Crystal, Space group, Functional, Remark, Result
Ba-Ca-Bi compound Ba₂CaBi₂, "Cmc2₁, orthorhombic", ML-r2SCAN, -, G-modulus 13.0 GPa
amorphous In₂₃Hf₁₄.₁O₆₂.₈, -, ML-r2SCAN+rVV10, a learned potential made the glass, elastic modulus (E) 119 GPa
Mo(110) on SnO2-ended BaSnO3(001) (cubic perovskite structure), -, ML-r2SCAN+rVV10 with HSE06 band edges, -, Schottky barrier to the conduction band -0.57 eV
Th-Pt-Cu-Al compound Th₂Pt₄CuAl₃, "P-4m2, tetragonal", ML-r2SCAN, -, ω_p 4.08 eV